Machine-learning estimates, not calculations

compound  space group  case  functional  remark  result
wurtzite aluminium nitride  No. 186  nitrogen–lutetium defect pair (N$_\text{i}$–Lu$_\text{Al}$)  ML-estimated HSE06  -  pair binding energy (neutral pair from neutral constituents, energy released on pairing) 0.54 eV
wurtzite gallium(III) nitride  -  oxygen–sodium defect pair (O$_\text{N}$–Na$_\text{Ga}$)  estimated HSE06  -  pair binding energy (E$_{F}$ at the VBM, energy released on pairing) 0.92 eV
3C-SiC  F-43m  Re on C's site next to interstitial O  surrogate HSE06  shallow levels aren't counted  triple donor level (+3/+2) above E$_{v}$ 1.04 eV
monoclinic HfO2  P21/c  Nb on Hf's site next to Nb on Hf's site  ML-predicted HSE06  -  pair binding energy (Fermi level at the host's own trapped hole's level, energy released on pairing) -0.13 eV
monoclinic gallia  -  fluorine–fluorine defect pair (F$_\text{i}$–F$_\text{O}$)  ML-HSE06  -  pair binding energy (F$_\text{O}^{+1}$ + F$_\text{i}^{-1}$ -> (F$_\text{O}$–F$_\text{i}$)$^{0}$, energy released on pairing) 1.17 eV
C (carbon)  No. 227  nitrogen–nitrogen defect pair (N$_\text{i}$–N$_\text{i}$)  surrogate HSE06  -  pair binding energy (N$_\text{i}^{0}$ + N$_\text{i}^{0}$ -> (N$_\text{i}$–N$_\text{i}$)$^{0}$, energy released on pairing) 4.15 eV
diamond cubic elemental silicon  -  manganese–vacancy defect pair (Mn$_\text{i}$–Va$_\text{Si}$)  ML-predicted HSE06  shallow levels aren't counted  donor level (+1/0) above E$_{v}$ 0.36 eV
zinc-blende GaP  F-43m  Si on Ga's site next to interstitial O  ML-estimated HSE06  -  pair binding energy (Si$_\text{Ga}^{+1}$ + O$_\text{i}^{0}$ -> (Si$_\text{Ga}$–O$_\text{i}$)$^{+1}$, energy released on pairing) 0.32 eV
α-Al2O3  R-3c  Na on Al's site next to S on O's site  estimated HSE06  -  pair binding energy (Na$_\text{Al}^{-2}$ + S$_\text{O}^{+2}$ -> (Na$_\text{Al}$–S$_\text{O}$)$^{0}$, energy released on pairing) 2.87 eV
beta-Si3N4  P63/m  Sn on Si's site next to a vacancy of Si  ML-predicted HSE06  shallow levels aren't counted  double acceptor level (-1/-2) above E$_{v}$ 1.76 eV
tetragonal zirconium oxide  No. 137  diffusion of interstitial manganese, +3 charge state  estimated r2SCAN  -  migration barrier 1.72 eV
ordered Hf$_{0.5}$Zr$_{0.5}$O$_{2}$  No. 7  sodium–calcium defect pair (Na$_\text{i}$–Ca$_\text{Zr}$), ordered mixed crystal  ML-HSE06  shallow levels aren't counted  transition level (-1/-3) above E$_{v}$ 5.52 eV